Output of a DFT surrogate (not first-principles results).

With ML-r2SCAN, we obtain for Ba$_2$Pd$_{12}$Sn$_7$ (P-3) a −ε′/ε″ (633 nm) of 0.39.
Calculations on La$_2$Rh$_{12}$Si$_7$ (P-6) with ML-r2SCAN yield a −ε′/ε″ (633 nm) of 0.05.
Calculations on La$_2$Ir$_3$CuGe$_4$ (P-4m2) with ML-r2SCAN yield a −ε′/ε″ (633 nm) of 0.37.
Calculations on Hf$_3$TaFe$_3$Pd (Amm2) with ML-r2SCAN yield a −ε′/ε″ (633 nm) of 0.04.
Calculations on Pd$_3$InP (Cmcm) with ML-r²SCAN+rVV10 yield a −ε′/ε″ (633 nm) of 0.17.
With ML-r2SCAN, we obtain for Hf$_4$Si$_4$Mo$_5$Au$_5$ (P3m1) a −ε′/ε″ (633 nm) of 0.00.
Calculations on TaRhSi (P2$_1$/m) with ML-r2SCAN yield a −ε′/ε″ (633 nm) of 0.00.
Calculations on SrYLa$_2$Co (P4/mmm) with ML-r2SCAN yield a −ε′/ε″ (633 nm) of 0.15.
Calculations on LaAu$_2$Ga (P2$_1$/m) with ML-r2SCAN yield a −ε′/ε″ (633 nm) of 0.34.
With ML-r2SCAN, we obtain for Ta$_3$VMn$_2$ (P4/mmm) a −ε′/ε″ (633 nm) of 0.00.
Calculations on Ca3LaAl6Bi2Au8 (Pm) with ML-r2SCAN yield a −ε′/ε″ (633 nm) of 0.15.
Calculations on Ta$_5$Mn$_3$O (P6$_3$/mcm) with ML-r2SCAN yield a −ε′/ε″ (633 nm) of 0.01.
With ML-r2SCAN, we obtain for La3Rh4Ga7 (C2/m) a −ε′/ε″ (633 nm) of 0.22.
Calculations on Al$_3$Cr$_8$Mo$_4$C$_{15}$ (I4mm) with ML-r2SCAN yield a −ε′/ε″ (633 nm) of 0.00.
Calculations on Pd8SnBi2 (C2/m) with ML-r2SCAN yield a −ε′/ε″ (633 nm) of 0.38.
With ML-r2SCAN, we obtain for LaIn$_5$Zn$_2$ (Immm) a −ε′/ε″ (633 nm) of 0.69.
With ML-r2SCAN, we obtain for HfVNAs (P-3m1) a −ε′/ε″ (633 nm) of 0.05.
With ML-r²SCAN+rVV10, we obtain for Bi$_3$GeSe$_2$ (C2/c) a −ε′/ε″ (633 nm) of 0.37.
Calculations on InWO$_3$ (Pmc2$_1$) with ML-r2SCAN yield a −ε′/ε″ (633 nm) of 0.19.
With ML-r2SCAN, we obtain for Ba$_3$Ti$_2$In$_{18}$ (P2$_1$/c) a −ε′/ε″ (633 nm) of 0.28.
Calculations on Ca$_5$Yb$_4$Sc$_5$Al$_6$Pt$_{20}$ (P-6m2) with ML-r2SCAN yield a −ε′/ε″ (633 nm) of 0.31.
With ML-r2SCAN, we obtain for Ba$_3$Y$_3$Ga$_6$Ag$_2$ (C2/m) a −ε′/ε″ (633 nm) of 0.11.
Calculations on Pr$_5$Sn$_4$Te (R-3m) with ML-r2SCAN yield a −ε′/ε″ (633 nm) of 0.00.
Calculations on CuAuTe (P-3) with ML-r²SCAN+rVV10 yield a −ε′/ε″ (633 nm) of 0.03.
With ML-r2SCAN, we obtain for CaMg$_4$CuSn$_2$ (R-3m) a −ε′/ε″ (633 nm) of 0.03.
Calculations on Pd$_2$Pt$_4$Zr (C2/m) with ML-r2SCAN yield a −ε′/ε″ (633 nm) of 0.24.
With ML-r2SCAN, we obtain for Y$_6$BiZn (I4/mmm) a −ε′/ε″ (633 nm) of 0.05.
Calculations on OAg$_3$Al$_9$ (C2/m) with ML-r2SCAN yield a −ε′/ε″ (633 nm) of 0.81.
With ML-r2SCAN, we obtain for YC$_3$Pt$_8$ (P3m1) a −ε′/ε″ (633 nm) of 0.19.
With ML-r2SCAN, we obtain for NiPd$_2$Sn$_2$ (Ibam) a −ε′/ε″ (633 nm) of 0.28.
Calculations on LaRhPt (Imma) with ML-r2SCAN yield a −ε′/ε″ (633 nm) of 0.22.
With ML-r2SCAN, we obtain for SrRhAuAs$_2$ (I-4m2) a −ε′/ε″ (633 nm) of 0.10.